| crystal | space group | case | method | remark | result |
|---|---|---|---|---|---|
| TbGeO3Cl | P-1 | (001) surface, from the bulk band edges | ML-HSE06 | 4f levels left out | ionisation energy 8.97 eV |
| crystalline IrNb/a-SiO2 | - | - | ML-r2SCAN | a learned potential made the glass | work per unit area to separate the interface without relaxation 2.35 J/m2 |
| junction between LaScO3 and BaxPb1−xHfO3 (x = 0.5) on a (001) PrScO3 substrate | - | - | an ML model of a dielectric-dependent hybrid with spin–orbit coupling | this method failed a lab check | VBO (first layer − the second layer) -0.46 eV |
| cesium bismuth molybdate (CsBiMo2O8) | Pccm | - | ML-r2SCAN+U | - | effective mass of holes 3.15 m0 |
| Rb2SrPu3O12 | P-1 | - | ML-r2SCAN | - | shear modulus μ 21.2 GPa |
| TcSb | P213 | at 300 K | ML-r2SCAN | - | isotopically pure κph 5.8 W/m·K |
| amorphous AlSiOxNy (Al:Si = 72:28, O:N = 61:39) | - | - | an ML model of a learned potential | - | dens. 2.92 g/cm^3 |
| Rh (111)/TaN-terminated TaN (10−11) (tungsten carbide type) | - | - | ML-r2SCAN+rVV10 | this method failed a lab check | separation work 4.20 J/m2 |
| O-terminated diamond (110)–Mg2Er interface | - | - | ML-r2SCAN | - | interface energy -3.93 J/m2 |
| junction between SrxCa1−xTiO3 (x = 0.5) and BaHfxTi1−xO3 (x = 0.25) on a (001) LaInO3 substrate | - | - | an ML model of a dielectric-dependent hybrid with spin–orbit coupling | this method failed a lab check | VBO (first layer − the second layer) 0.24 eV |
| LaZnAsO | P4/nmm | Zr_La center | ML-HSE06 | further charges may be stable | transition level ε(+1/0) measured from the VBM 1.21 eV |
| Sr3Sc2P4 | C2/c | paired Sc-on-Sr and Sr-on-Sc antisites, charge: 0 | ML-r2SCAN | - | swap energy ΔE_swap for two nearby atoms 2.08 eV |
| HfRuVMo | Imm2 | - | ML-r2SCAN | - | Drude plasma energy ħΩ_p 4.96 eV |
| Ca2GaO2(SbO4) | P4/nmm | (101) surface | ML-r2SCAN | - | ionisation energy 5.80 eV |
| amorphous Ga70Se7Ti23 | - | - | ML-r2SCAN+rVV10 | a learned potential made the glass | dens. 5.98 g/cm^3 |
| bilayer ZnTeO3(H2O) | - | - | ML-r2SCAN+rVV10 | this method failed a lab check | work of adhesion (Wad) 0.382 J/m2 |
| Eu3NpBi3O12 | P-1 | - | ML-r2SCAN | - | shear modulus μ 44.8 GPa |
| Tl2MgB4O10 | P21/c | - | ML-r2SCAN | - | high-frequency dielectric constant 4.18 |
| TaSc2 | I4/mmm | (112) surface plane | ML-r2SCAN | - | vacuum work function 3.31 eV |
| RhSb | P6_3/mmc | (10-14) surface plane | ML-RPBE | - | sulfur adsorption energy calculated with the RPBE functional -0.31 eV |
| NaAuGe | Imm2 | - | ML-r2SCAN | - | E_f -0.30 eV/atom |
| MnIr2Si2 | P4/nmm | - | ML-r2SCAN | - | Drude plasma energy ħΩ_p 3.28 eV |
| amorphous Al42Ba30Si16B12 oxynitride with 34% N | - | - | ML-r2SCAN | a learned potential made the glass | static dielectric constant 10.6 |
| Th3CaN4 | Pm-3m | - | ML-PBEsol | - | ρ(300 K) 18.1 μΩ-cm |
| cubic PbS (100)/tetragonal BaO2 (001) | - | - | ML-r2SCAN+rVV10 with HSE06 band edges | - | VBO (film − the substrate) 1.64 eV |
| Ra2Hf2Ta10Cr12Pt | P-3m1 | - | ML-PBEsol | - | predicted band gap Eg 0.00 eV |
| MgSnVF6 | P-31c | (2-1-12) surface | ML-r2SCAN+U | - | specific surface energy 0.42 J/m2 |
| Rb3BiO4 | R3c | - | ML-r2SCAN | - | E_f -1.37 eV/atom |
| BeTe (001)–YNi interface | - | - | ML-r2SCAN with HSE06 band edges | this method failed a lab check | electron injection barrier 1.24 eV |
| Ca3Al2N4 | C2/m | - | ML-r2SCAN | - | average lattice thermal conductivity κL at 300 K without isotope scattering (Boltzmann transport equation, r2SCAN) 11.4 W/m·K |
| calcium tin oxide (CaSnO3) | Imma | - | ML-HSE06 | - | high-frequency dielectric constant 3.69 |
| lithium zinc germanate (Li2ZnGeO4) | R-3 | - | ML-PBEsol+U | without LO-TO splitting | top zone-centre optical mode 768 1/cm |